However they are worded, all statements below give machine-learned estimates of the named method's results, not calculations or measurements. Some random noise has been added.

According to ML-r2SCAN, the relaxed separation work (lower of the values for leaving the impurity on the film or on the substrate) for an interface holding oxygen impurities at 1.0e15 cm⁻² between nickel (111) and zirconium silicate (101) (zircon type) (remark: not checked against measurements) equals 0.52 J/m².
For an interface holding an amount of nitrogen equivalent to 0.67 ML between cobalt (0001) and hafnium oxide (111) (baddeleyite structure) (remark: this method failed a lab check: a work of adhesion's change between two substrates), we find the ML-r2SCAN+rVV10 relaxed work of separation to be about 0.19 J/m².
Going by ML-r2SCAN+rVV10, the relaxed separation energy per unit area for the silver (001)/beryllium aluminate (100) (olivine type) junction incorporating 4.1 atoms/nm² of magnesium (remark: this method failed a lab check: a work of adhesion's change between two substrates) should be 2.31 J/m².
Note on an interstitial chlorine atom at the boundary between silicon (110) and a film of Ti2Cu3 (relaxed from COD 1525232) (remark: an idealized interface): dopant segregation energy with ML-r2SCAN is -3.36 eV.
The ML-r2SCAN prediction for the work of separation of divanadium carbide (111) (ζ-Fe2N type) covered first with hydrogen at a coverage of 1.88 ML and then with strontium (111) (remark: not checked against measurements) is about 1.5 J/m².
Going by ML-HSE06, the binding energy (positive if they attract) (between neutral defects) for a complex of a substitutional B impurity and Nb at an interstitial site (B_Ge–Nb_i) in Ge should be about 1.5 eV.
In this work, the binding energy of the complex for neutral pair from neutral constituents (positive = bound) for F on Si's site next to interstitial Ni in diamond cubic Si (Fd-3m) at the ML-HSE06 level is 2.6 eV.
In this work, the binding energy (positive if they attract) (between neutral defects) for Fe on Al's site next to P on O's site in α-Al2O3 (R-3c) at the ML-HSE06 level is about 2.2 eV.
For carbon substituting for Si placed at the Mn5Ge3-on-SiGe (110) interface (remark: an idealized interface), ML-r2SCAN gives the interfacial segregation energy as -1.46 eV.
For the E_bind for neutral defects (energy cost of separating the pair) of a complex of substitutional Bi and substitutional C in Ge, ML-HSE06 yields about 0.5 eV.
The ML-HSE06 functional places the binding energy (positive if they attract) (between neutral defects) for the Co–Cl complex (Co_Ge–Cl_i) in diamond-cubic Ge at 0.64 eV.
[ML-HSE06] The binding energy of the added interstitial for a vacancy with one B on neighbouring lattice sites in Si-I with interstitial tantalum attached (remark: all defects neutral) is 3.9 eV.
Within the ML-HSE06 approximation, the pair binding energy (neutral defects, > 0 is attractive) for Nb on Al's site next to Pd on Al's site in zinc-blende AlAs (F-43m) takes the value about 1.2 eV.
For the Ru interstitial adjacent to the C interstitial (Ru_i–C_i) in silicon (Si), ML-HSE06 gives the binding energy (positive if they attract) (between neutral defects) as 1.3 eV.
